- BaB2Se3(SeH)2 [P-3m1]: ML-DFT (r2SCAN) K$_0$ 22.1 GPa
- amorphous Hf54Si35Sr11 oxynitride with 8% N: ML-r²SCAN+rVV10 (remark: a learned potential made the glass) modulus of elasticity in tension 107 GPa
- Pd$_3$Sn contact to BP(001): ML-DFT (r2SCAN) interfacial energy 0.93 J/m2
- Cd$_3$Sr$_8$GeSe$_{12}$ [P1]: ML-HSEsol predicted energy band gap 2.53 eV
- a-Si-Ba-Bi-O (cation ratio Si:Ba:Bi = 45:34:21): ML-DFT (r2SCAN) (remark: a learned potential made the glass) static relative permittivity ε$_r$ 11.6
- InCdSbTe [R3m], (11$\bar{2}$0) slab: ML-DFT (r2SCAN) ionisation energy 5.12 eV
- NbV2As3P7 [Cmcm], (010) surface: ML-RPBE ΔE_C (RPBE) 3.59 eV
- amorphous BDyO3 on monolayer MoSe2: ML-r²SCAN with hybrid band edges (remark: a learned potential made the glass; this method failed a lab check; 4f levels left out) electron injection barrier 2.84 eV
- a-IGZO (In:Ga:Zn = 63:19:18): ML-r²SCAN+rVV10 (remark: a learned potential made the glass) energy of formation ΔE$_f$ -1.78 eV/atom
- CuPd$_5$V$_2$ [Cmmm]: ML-DFT (r2SCAN) bulk resistivity at room temperature 34.9 micro-ohm cm
- Ag2Se2S7 [R3]: ML-DFT (r2SCAN) hole effective mass 1.51 m₀
- BaBi [P-62m]: ML-r²SCAN+rVV10 K$_0$ 28.6 GPa
- AgSeF$_6$ [P312], (11$\bar{2}$0) slab: ML-RPBE ΔE_H (RPBE) -0.45 eV
- a-Ta-Bi-Te-O (cation ratio Ta:Bi:Te = 57:29:14): ML-r²SCAN+rVV10 (remark: a learned potential made the glass) ρ 7.65 g/cc
- Cr$_9$V$_3$Sb$_2$Te$_{24}$As [R3m]: ML-r²SCAN+rVV10 (remark: without LO-TO splitting) maximum zone-center phonon frequency (no LO-TO splitting) 277 cm^-1
- 1L-phosphorene in contact with TiSe$_2$: ML-r²SCAN+rVV10 unrelaxed work of separation W$_{sep}$ 0.29 J/m2
- HoCuW2O8 [P2/c], (001) surface, from the bulk band edges: ML-hybrid DFT (HSE06) (remark: 4f levels left out) ionisation energy 6.67 eV
- TmPd2Mg [Fm-3m], (110) surface: an ML model of the study of adsorption in HSE06+D4 (starting from r²SCAN's structures) adsorption energy of hydrogen from HSE06 with the D4 dispersion correction -0.63 eV
- Ir$_3$CaB [Cm], (110) slab: ML-RPBE ΔE_S (RPBE) -2.40 eV
- silver sulfide (Ag$_2$S) [P4/nmm], P$_\text{S}$, at the allowed chemical potentials that minimize its formation energy: ML-r²SCAN+rVV10 with HSE06 band edges (remark: further charges may be stable) formation energy (E$_F$ = E$_g$/2) 1.65 eV
- a-Sr$_{16.8}$Si$_{14.8}$Ta$_{8.4}$O$_{45.7}$N$_{14.4}$: an ML model of a learned potential ρ 4.73 g/cc
- Pb(111)/YAlO$_3$(001) (orthorhombic perovskite type): ML-r²SCAN+rVV10 with HSE06 band edges electron Schottky barrier 3.40 eV
- Ir$_2$SiAs [P$\bar{6}$m2]: ML-DFT (PBEsol) K$_0$ 230 GPa
- MgCo2Si [P4/mmm], (114) surface: ML-DFT (r2SCAN) WF 4.19 eV
- cubic Laves phase NdPt$_2$(110) on top of sillenite-type Bi$_{12}$SiO$_{20}$(110): ML-r²SCAN+rVV10 (remark: this method failed a lab check) ideal work of separation (W$_{sep}$) 2.39 J/m2
- amorphous Al80B12Nb8: ML-DFT (r2SCAN) (remark: a learned potential made the glass; the modulus is about 15% above a fully relaxed glass's) modulus of elasticity in tension 107 GPa
- amorphous Si-doped Y$_2$O$_3$ (13 cation % Si): ML-r²SCAN with HSE06's shift (remark: a learned potential made the glass; this method failed a lab check) predicted Tauc optical gap 5.43 eV
- Zn3Co4N5 [I-4m2], (105) surface: ML-DFT (r2SCAN) WF 4.63 eV
- a-Zn-Ta-O (cation ratio Zn:Ta = 60:40): ML-r²SCAN+rVV10 (remark: a learned potential made the glass) energy of formation ΔE$_f$ -2.38 eV/atom
- MgBa$_2$B$_2$Se$_6$ [C2/m], (100) slab, from the bulk band edges: ML-hybrid DFT (HSE06) ionisation energy 5.13 eV
- Zr$_4$CuS$_8$ [F$\bar{4}$3m]: ML-DFT (r2SCAN) predicted energy band gap 0.00 eV
- FeZnO$_2$ [P$\bar{4}$2$_1$m], (110) slab, from the bulk band edges: ML-r²SCAN+U ionisation energy 5.15 eV